To the reader: each result here is what a machine-learned model estimates the named functional would give, not a calculation or measurement. Some random noise has been added.

The estimated r2SCAN interface segregation energy for the Y5Sn3 (relaxed from COD 1527516)/Si(001) interface with substitutional Ge (remark: an idealized interface) is -0.1 eV.
Next is the first-neighbour pair formed by one F atom in place of a host Ge atom and In at a site normally held by Ge in SiGe, ordered as zinc blende (the real alloy is random), where estimated HSE06 puts the binding energy (neutral pair relative to its separate neutral parts, positive if bound) at 1.8 eV.
Question: For the first-neighbour pair formed by a single Pd interstitial and one Ge atom in place of a host Si atom in Si (Fd-3m), what is the pairing energy (isolated neutral defects minus neutral pair, positive if bound) in estimated HSE06? Answer: about 0.13 eV.
As for interstitial H with the Ni-on-Ge substitution as its nearest neighbour in GeO2 (P3121) (remark: all defects neutral), the pairwise binding energy with estimated HSE06 comes out at about 4.4 eV.
Applied to the 1NN complex of interstitial Pd with interstitial Ti in silicon, estimated HSE06 gives the pair binding energy (energy of the isolated neutral defects minus that of the neutral pair) as 0.8 eV.
Applied to the N interstitial placed at the Sc5Si3-on-Si(111) interface (remark: an idealized interface), estimated r2SCAN gives the energy of segregation (dopant at the optimal interface site minus dopant in the semiconductor) as -2.1 eV.
For Br at a site normally held by O as a nearest neighbour of the W_Ti substitutional defect in TiO2 (P42/mnm), we find the estimated HSE06 neutral-pair binding energy (positive when the pair is more stable than its separate neutral parts) to be 2.1 eV.
For the B-on-Si substitution at the interface that Si(111) forms with HfH2 (remark: an idealized interface), estimated r2SCAN gives the segregation energy (negative when the best interface site is more stable than a site inside the semiconductor) as -0.6 eV.
According to estimated r2SCAN, the interface segregation energy for a single Nb interstitial at the interface that Si(111) forms with K (remark: an idealized interface) equals about -1.5 eV.
Our estimated HSE06 estimate of the complex binding energy (sum of the two neutral formation energies minus that of the neutral pair) for a complex of substitutional Bi on the Si site and Zn substituting for Si at nearest-neighbour separation in SiGe, ordered as zinc blende (the real alloy is random) is about 1.57 eV.
The estimated HSE06 association energy (energy released on pairing, with all species neutral) for Hf0.5Zr0.5O2 in hafnia's polar orthorhombic form, with Hf and Zr in alternate (001) planes in which the V_O defect has captured one Ag atom in an interstitial position is 2.28 eV.
In estimated HSE06, the neutral-state binding energy associated with an interstitial Mn atom and N at an interstitial site on neighbouring sites in bulk 2H-WS2 is 1.6 eV.
Estimated r2SCAN best-site segregation energy for an interface between ScGe and Ge(001) containing Ag at an interstitial site (remark: an idealized interface): about -0.85 eV.
With exchange and correlation described by estimated HSE06, the binding energy (drop in energy from two distant neutral defects to one neutral pair) for Au occupying one Al site and Sc on the Al sublattice in adjacent positions in the wurtzite AlN lattice is 0.9 eV.
Checked the estimated r2SCAN interfacial dopant segregation energy for PtSn on Si(111) with one Zn atom in place of a host Si atom at the interface (remark: an idealized interface) and got about -1.7 eV.
If estimated r2SCAN is used for P occupying one Si site where Pt2Si meets Si(110) (remark: an idealized interface), the resulting segregation energy (minimum dopant energy over interface sites minus its energy within the semiconductor) is -1.19 eV.
For Ru at an interstitial site at the Si(111) face beneath a layer of Rh2Sn (remark: an idealized interface), we find the estimated r2SCAN energy of segregation (dopant at the optimal interface site minus dopant in the semiconductor) to be -2.7 eV.
